tetragonal Sr<sub>3</sub>ZrMg<sub>4</sub> (space group #123) | ML-r²SCAN | mean imaginary part of the interband dielectric function from 800 to 2500 nm: 31
monoclinic Pd<sub>8</sub>Zn<sub>2</sub>As (space group #12) | ML-r²SCAN | mean imaginary part of the interband dielectric function from 800 to 2500 nm: 41
cubic V<sub>6</sub>GaSb (space group #200) | ML-r²SCAN | mean imaginary part of the interband dielectric function from 800 to 2500 nm: 44
orthorhombic Y<sub>4</sub>BiS<sub>2</sub> (space group #63) | ML-r²SCAN+rVV10 | mean imaginary part of the interband dielectric function from 800 to 2500 nm: 27
TbMg4Si2 (space group I4mm) | ML-r²SCAN | mean imaginary part of the interband dielectric function from 800 to 2500 nm: 30
Ti2V3Ge (space group P63/mmc) | ML-r²SCAN | mean imaginary part of the interband dielectric function from 800 to 2500 nm: 49
tetragonal Sc<sub>2</sub>CoBi (space group #123) | ML-r²SCAN | mean imaginary part of the interband dielectric function from 800 to 2500 nm: 23
orthorhombic Sc<sub>6</sub>Rh<sub>5</sub>Ga (space group #71) | ML-r²SCAN | mean imaginary part of the interband dielectric function from 800 to 2500 nm: 45
cubic InZrMn<sub>4</sub> (space group #216) | ML-r²SCAN | mean imaginary part of the interband dielectric function from 800 to 2500 nm: 47
Ca2RhGa2 (space group C2/m) | ML-r²SCAN | mean imaginary part of the interband dielectric function from 800 to 2500 nm: 34
As3Se4 (space group R-3m) | ML-r²SCAN+rVV10 | mean imaginary part of the interband dielectric function from 800 to 2500 nm: 29
tetragonal Cr<sub>3</sub>InC (space group #123) | ML-r²SCAN | mean imaginary part of the interband dielectric function from 800 to 2500 nm: 21
monoclinic Hf<sub>4</sub>NS (space group #12) | ML-r²SCAN | mean imaginary part of the interband dielectric function from 800 to 2500 nm: 25
monoclinic SrZn<sub>4</sub>Al (space group #12) | ML-r²SCAN | mean imaginary part of the interband dielectric function from 800 to 2500 nm: 41
Ca2N2F (space group I4/mmm) | ML-r²SCAN | mean imaginary part of the interband dielectric function from 800 to 2500 nm: 4
Zr3CGa3 (space group C2/m) | ML-r²SCAN | mean imaginary part of the interband dielectric function from 800 to 2500 nm: 28
tetragonal Y<sub>4</sub>RuRh<sub>2</sub> (space group #139) | ML-r²SCAN | mean imaginary part of the interband dielectric function from 800 to 2500 nm: 33
orthorhombic Hf<sub>4</sub>WGa<sub>2</sub> (space group #63) | ML-r²SCAN | mean imaginary part of the interband dielectric function from 800 to 2500 nm: 36
rhombohedral Y<sub>2</sub>Cu<sub>6</sub>Si<sub>3</sub>Sb<sub>3</sub>Pd<sub>4</sub> (space group #160) | ML-r²SCAN | mean imaginary part of the interband dielectric function from 800 to 2500 nm: 26
cubic CaAg<sub>2</sub>Sn (space group #225) | ML-r²SCAN | mean imaginary part of the interband dielectric function from 800 to 2500 nm: 17
orthorhombic Tb<sub>2</sub>Zn<sub>2</sub>Ga<sub>3</sub> (space group #63) | ML-r²SCAN | mean imaginary part of the interband dielectric function from 800 to 2500 nm: 28
ZrPd2Al2 (space group P4/nmm) | ML-r²SCAN | mean imaginary part of the interband dielectric function from 800 to 2500 nm: 35
hexagonal Re<sub>12</sub>Fe<sub>3</sub>C<sub>8</sub> (space group #193) | ML-r²SCAN | mean imaginary part of the interband dielectric function from 800 to 2500 nm: 34
tetragonal TiZnGa<sub>2</sub> (space group #119) | ML-r²SCAN | mean imaginary part of the interband dielectric function from 800 to 2500 nm: 18
rhombohedral Ca<sub>3</sub>ZrCr<sub>3</sub>S<sub>8</sub> (space group #166) | ML-r²SCAN | mean imaginary part of the interband dielectric function from 800 to 2500 nm: 3
SrPtSi (space group P213) | ML-r²SCAN | mean imaginary part of the interband dielectric function from 800 to 2500 nm: 23
orthorhombic PtAu<sub>2</sub> (space group #63) | ML-r²SCAN | mean imaginary part of the interband dielectric function from 800 to 2500 nm: 29
tetragonal LaRuCN (space group #129) | ML-r²SCAN | mean imaginary part of the interband dielectric function from 800 to 2500 nm: 14
tetragonal ordered Y<sub>4</sub>Sn<sub>0.5</sub>Ge<sub>2.5</sub> (space group #82) | ML-r²SCAN | mean imaginary part of the interband dielectric function from 800 to 2500 nm: 23
orthorhombic Sc<sub>2</sub>Pd<sub>3</sub>Zn (space group #69) | ML-r²SCAN | mean imaginary part of the interband dielectric function from 800 to 2500 nm: 32
tetragonal ordered Mg<sub>2.5</sub>Zn<sub>0.5</sub>Ga (space group #139) | ML-r²SCAN | mean imaginary part of the interband dielectric function from 800 to 2500 nm: 63
orthorhombic Sc<sub>2</sub>Ni<sub>2</sub>PdPt<sub>6</sub>Au<sub>2</sub> (space group #47) | ML-r²SCAN | mean imaginary part of the interband dielectric function from 800 to 2500 nm: 48